Machine-learning estimates, not calculations

NiAl(110) on Ti-ended PbTiO3(100) (tetragonal perovskite structure)
functional: estimated r2SCAN+rVV10
remark: this method failed a lab check: a work of adhesion's change between two substrates
W_sep: 1.61 J/m²

AlB2(0001)/CuInSe2(103)
functional: estimated r2SCAN+rVV10
remark: this method failed a lab check: work of separation
W_sep: 1.25 J/m²

I4/mmm Pt2Si(101) on F-43m BeTe(111)A
functional: estimated r2SCAN+rVV10
remark: this method failed a lab check: work of separation
W_sep: 1.58 J/m²

ZnSiN2(100)/LiC(101)
functional: estimated r2SCAN+rVV10
W_sep: 1.59 J/m²